Surrogate-model predictions

wurtzite zinc oxide, complex formed by sulfur incorporated on the oxygen sublattice and a carbon interstitial / estimated HSE06 / binding energy (positive if they attract) (S_O(0) + C_i(+1) → S_O–C_i(+1)): 0.04 eV
alpha-quartz silica (space group P3$_2$21), complex formed by calcium incorporated on the silicon sublattice and hafnium incorporated on the silicon sublattice / ML-estimated HSE06 / binding energy (positive if they attract) (between neutral defects): 1.28 eV
zincblende indium phosphide (space group F$\bar{4}$3m), complex formed by yttrium incorporated on the indium sublattice and an iron interstitial / surrogate HSE06 / binding energy (positive if they attract) (Y_In(0) + Fe_i(+1) → Y_In–Fe_i(+1)): 0.17 eV
diamond cubic silicon, complex formed by a copper substitutional and a selenium substitutional / ML-estimated HSE06 / binding energy (positive if they attract) (Cu_Si(-1) + Se_Si(0) → Cu_Si–Se_Si(-1)): 2.06 eV
hexagonal gallium nitride, complex formed by magnesium incorporated on the gallium sublattice and a carbon interstitial / ML-predicted HSE06 / binding energy (positive if they attract) (Mg_Ga(-1) + C_i(+2) → Mg_Ga–C_i(+1)): 1.54 eV
zincblende gallium arsenide (space group F$\bar{4}$3m), complex formed by tellurium incorporated on the arsenic sublattice and zirconium incorporated on the gallium sublattice / ML-estimated HSE06 / binding energy (positive if they attract) (Fermi level at the valence band's top): -0.34 eV
4H-SiC (space group P63mc), Sc on Si's site next to W on Si's site / ML-estimated HSE06 / binding energy (positive if they attract) (Sc_Si(-1) + W_Si(0) → Sc_Si–W_Si(-1)): 0.2 eV
rutile germanium dioxide, complex formed by niobium incorporated on the germanium sublattice and a hydrogen interstitial / surrogate HSE06 / binding energy (positive if they attract) (Nb_Ge(+1) + H_i(+1) + 2 e⁻ → Nb_Ge–H_i(0)): 0.09 eV